Predictions of a model fitted to DFT for materials that may not exist (not calculations)

We ran ML-r²SCAN and r²SCAN+rVV10 on K4CaI6 (R-3c) and found that its optical dielectric constant is 3.06.